Compound, Symmetry, Functional, Worst-axis ρ0λ [×10⁻¹⁶ Ω m²]
Pd3Sn12La2Ca3, Immm, ML-DFT (r2SCAN), 45.9
AlRu2In2, Immm, ML-DFT (r2SCAN), 24.7